Estimates, from a fitted model

# ML-estimated fundamental gap [eV]; ML-estimated bulk modulus [GPa]; ML-estimated Debye temperature Θ_D [K]; ML-estimated average volume per atom [Å³ per atom]
Rb3Nb2SbSe11 1.44 18 160 30
Ga2Ge0.08Si0.92PbSe6 2.16 35 190 26
Ca4Dy3P4O2 1.40 78 350 21
Cs2.7Rb0.3Bi2Br9 2.60 12 120 39
AsBa3BrSe4 2.15 30 180 32
CdK2Te2 [Ibam] 2.66 18 140 38
Sn3NaK3S8 2.70 20 200 27
Ba4P3 1.02 35 200 33
Zn3Sm2P4O16 5.64 80 420 12.5
Ba0.8Sr0.2ZnSnS4 [Fdd2] 2.89 35 230 26
Ba0.96Sr0.04HI 4.01 24 180 29
MgGeBi2O6 3.21 90 330 13.6
NiO0.97F0.03 3.86 190 600 9.2
Sr0.99Nd0.01O 5.71 90 430 17.1
Ta2Zn4O9 [P21/c] 4.08 150 390 11.5
CdZn2P2 1.07 70 290 18.9